1. Pr7Sc35Ga21Ir2W (R-3m, rhombohedral): ML-r2SCAN states at the Fermi level 0.64 per eV per atom
2. Mg2RhAl (P6_3/mmc, hexagonal): ML-r2SCAN predicted band gap with spin-orbit coupling 0.0 eV
3. wurtz-stannite Li2CdGeS4, In on the Cd site: ML-r²SCAN, against HSE06's band edges defect's deepest level, from the nearer band edge 0.8 eV
4. ScZnAu4 (C2/m): ML-r2SCAN width of hyperbolic range 0.00 eV
5. Pt3Mg2Ga4 (C2/m): ML-r2SCAN sunlight absorbed by an opaque piece 37 %
6. MnAu4Mg (C2/m, monoclinic): ML-r2SCAN elastic constant (C66) 55 GPa
7. Ba3Sn4O9 (C2, monoclinic): ML-r²SCAN+U shifted to the HSE06 gap refractive index at 589 nm 2.3
8. CaPt4Ta12 (Cm, monoclinic): ML-r2SCAN reflectance (550 nm) 58 %
9. CdAl2Se4 (cadmium aluminum selenide) (Pc, monoclinic): ML-r²SCAN+rVV10 net moment 0.00 μB/atom
10. NiPd2V6 (Immm, orthorhombic): ML-r2SCAN density 8.0 g/cm³
11. Al2Te5 (C2/m, monoclinic), Fe on the Al site: ML-r²SCAN+rVV10, against HSE06's band edges defect's deepest level, from the nearer band edge 0.6 eV
12. BaGaAlVO6 (I-4m2, tetragonal): ML-r²SCAN+U magnetisation 0.04 T
13. Sr3CrU2N6 (C2/m, monoclinic): ML-r2SCAN volume 15 Å³/atom
14. Y2Hf2O5Se2 (I4/mmm, tetragonal): ML-r2SCAN hole mass (in the ab plane) 0.4 m_e
15. ScNb2GaO8 (P-4, tetragonal), T/K = 300: ML-r²SCAN+U median lifetime (heat carriers) 3.1 ps
16. Y4MgCo2Rh6 (P-6m2, hexagonal): ML-r2SCAN spin polarisation at Fermi level -26 %